These calculated values have been blurred a little, so none is exact.

System: gallium diffusing interstitially in Y3Al5O12 (Ia-3d, cubic, garnet, q = +3); functional: approximate DFT-r2SCAN; migration energy (Em) for three-dimensional transport: 0.97 eV.
When aluminum diffusing interstitially in ZnSe (F-43m, cubic, zinc-blende, q = +1) is treated with approximate DFT-HSE06, the migration energy (Em) for three-dimensional transport is 0.62 eV.
Density functional theory with approximate DFT-HSE06 puts the migration energy (Em) for three-dimensional transport for diffusion of the Cl_O-V_O complex in HfSiO4 (I41/amd, tetragonal, zircon-type, q = +1) (remark: At the highest saddle the closed shell isn't the lowest electronic state) at about 4.04 eV.
In approximate DFT-r2SCAN, the migration energy (Em) for three-dimensional transport associated with diffusion of the Mg_Mo-V_Mo complex in Mo (Im-3m, cubic, bcc) is 1.31 eV.
Checked the approximate DFT-HSE06 migration energy (Em) for three-dimensional transport for P migration by the vacancy mechanism in CdTe (F-43m, zinc-blende, on Te's site, paired with a vacancy of Te, charge +1) and got 1.61 eV.
With exchange and correlation described by approximate DFT-r2SCAN, the migration energy (Em) for three-dimensional transport for carbon diffusing interstitially in BAs (F-43m, cubic, zinc-blende, q = 0, unpaired electrons: 2) (remark: If the spin changes on the way, to 0 unpaired electrons, the barrier in r2SCAN could be as low as 0.84 eV; If the spin changes on the way, to 0 unpaired electrons, the barrier in HSE06 could be as low as 0.78 eV) is 0.7 eV.
In this work, the migration energy (Em) for three-dimensional transport for diffusion of the Al_Ag-V_Ag complex in Ag (Fm-3m, cubic, fcc) at the approximate DFT-r2SCAN level is about 0.7 eV.
Checked the approximate DFT-r2SCAN migration energy (Em) for three-dimensional transport for cobalt diffusing interstitially in LaAlO3 (R-3c, rhombohedral, rhombohedral, q = 0, unpaired electrons: 1) and got about 1.31 eV.
In the approximate DFT-r2SCAN description of diffusion of the Cl_O-V_O complex in SnO2 (P42/mnm, tetragonal, rutile, q = +1) (remark: The lowest form has the vacancy as far from the guest as the definition allows, so they may repel, and be kept together only by the definition), the migration energy along [0 0 1] is about 3.31 eV.
With approximate DFT-r2SCAN, the migration energy for two-dimensional diffusion in the (0 0 1) plane for zirconium diffusing interstitially in SnO (P4/nmm, tetragonal, tetragonal, q = +2) (remark: In r2SCAN a form with the displaced host atom further from the guest, or the host further rearranged, lies up to 0.6 eV below the lowest compact form; The lowest form's or the saddle's largest moves, in the smaller cell and then in HSE06, add up to over 0.8 Å, so HSE06's value is less sure) is 2.03 eV.
At the approximate DFT-r2SCAN level, the migration energy (Em) for three-dimensional transport for diffusion of the Cr_Ag-V_Ag complex in Ag (Fm-3m, cubic, fcc) is 0.60 eV.
In the case of diffusion of the Si_Ca-V_Ca complex in CaF2 (Fm-3m, cubic, fluorite-type, q = 0), the migration energy (Em) for three-dimensional transport from approximate DFT-r2SCAN is about 2.26 eV.
With the approximate DFT-r2SCAN functional, the migration energy for two-dimensional diffusion in the (0 0 1) plane for lithium diffusing interstitially in InGaAs2 (P-4m2, tetragonal, ordered zinc-blende, q = +1) works out to about 0.58 eV.
Approximate DFT-HSE06 | S migration by the interstitial mechanism in HfZrO4 (Pc, ordered ferroelectric, charge -2) (remark: In r2SCAN a form with the displaced host atom further from the guest, or the host further rearranged, lies up to 0.2 eV below the lowest compact form) | migration energy for two-dimensional diffusion in the (0 1 0) plane | about 1.3 eV
If approximate DFT-r2SCAN is used for sulfur diffusing interstitially in SnO (P4/nmm, tetragonal, tetragonal, q = 0), the resulting migration energy for two-dimensional diffusion in the (0 0 1) plane is 1.02 eV.
If you need the migration energy for two-dimensional diffusion in the (0 0 1) plane for diffusion of the As_N-V_N complex in BN (P63/mmc, hexagonal, hexagonal, q = +1), approximate DFT-HSE06 gives 5.47 eV.
Entry for tin diffusing interstitially in Ga2O3 (C2/m, monoclinic, β-phase, q = +4) (remark: r2SCAN's barrier changed by +0.36 eV from the smaller supercell to the larger, so it may not be converged in the cell's size; In r2SCAN a form with the displaced host atom further from the guest, or the host further rearranged, lies up to 0.5 eV below the lowest compact form): approximate DFT-r2SCAN migration energy along [0 0 1] = 0.72 eV.
